The numbers that follow are not calculations or measurements: all are machine-learned estimates of what the specified method would give. Some random noise has been added.

Density functional theory with ML-estimated r2SCAN meta-GGA puts the interfacial segregation energy (energy at the preferred interface site, taking the semiconductor interior as zero) for the Mo_i defect at the plane of contact between TaV2 and silicon (110) (remark: an idealized interface) at -3.6 eV.
The minimum segregation energy (interface minus semiconductor interior, at the most favourable site) obtained with ML-estimated r2SCAN meta-GGA for interstitial titanium at the interface between Sc5Si3 (Mn5Si3 type) and silicon (111) (remark: an idealized interface) is about -1.57 eV.
The ML-estimated r2SCAN meta-GGA data give the interface segregation energy (lowest-energy interface site minus semiconductor bulk site) for boron occupying one Ge site at the interface of germanium (110) with an overlayer of Ni3Ge (Cu3Au type) (remark: an idealized interface) as about -0.6 eV.
For the best-site segregation energy for interstitial hafnium at the interface that silicon (110) forms with niobium digermanide (CrSi2 type) (remark: an idealized interface), the ML-estimated r2SCAN meta-GGA value is about -2.66 eV.
If you need the best-site segregation energy (interface minus semiconductor interior) for a single platinum interstitial at the buried interface of ScZn12-covered silicon (111) (remark: an idealized interface), ML-estimated r2SCAN meta-GGA gives -1.9 eV.
For the interfacial segregation energy (energy at the preferred interface site, taking the semiconductor interior as zero) for one oxygen atom in an interstitial position at the plane of contact between amorphous lanthanum oxide and silicon (001) (remark: an idealized interface; a learned potential made the glass), the ML-estimated r2SCAN meta-GGA value is about -1.3 eV.
